Predictions of a model fitted to DFT for materials that may not exist

ML-r2SCAN+rVV10 gives Rb2Hg3Ge2Se8 (space group P2_1/c) a hole mass of 1.58 m_e. ML-RPBE predicts that the (113) surface of CaV2PdPt9Sn3 (space group P4/mmm) has an adsorption energy of OH by RPBE of -0.69 eV. ML-PBEsol predicts that Lu4Zr2AlGa (space group C2/c) has a shear modulus of 39.4 GPa. ML-r²SCAN gives SrMg3Ga6Pt2 (space group P1) a formation energy of -0.53 eV/atom. ML-GW (G0W0 from r2SCAN) gives In3YTe6 (space group R-3) a predicted band gap of 1.04 eV. ML-r2SCAN+rVV10 predicts that tungsten germanium strontium oxide glass (Ge/(W+Ge+Sr) = 0.21, Sr/(W+Ge+Sr) = 0.16) (remark: a learned potential made the glass) has a density of 5.23 g/cm³. ML-r2SCAN+rVV10 predicts that a Co(0001)/VN(110) stack (remark: this method failed a lab check) has a work of separation of 3.65 J/m². ML-r²SCAN gives Al4VP3O16 (space group P2_1) (temperature: 300) a mean lattice thermal conductivity with one isotope of each element at 300 K by the Boltzmann equation in r2SCAN of 4.8 W/(m K).